Properties predicted by machine learning for real and hypothetical materials (not calculations).

formula, symmetry, theory, remark, result
Ca₅TiCu₃Te₃O₁₉, C2/c, ML-DD-r2SCANH with spin-orbit coupling, -, excess of the smallest direct bandgap over the fundamental bandgap at the DD-r2SCANH level 0.027 eV
ZnO(OH), P2₁/c, ML-r2SCAN+U, -, TD derived from the average phonon frequency 1337 K
B₁₆Na₁₀Cl₂N₂O₄, P2₁/c, ML-r2SCAN+rVV10, -, predicted minimum direct energy gap 1.62 eV
BaLaErSiO6, F-43m, ML-r2SCAN, 4f moments left out, magnetic moment per atom 0.000 μB per atom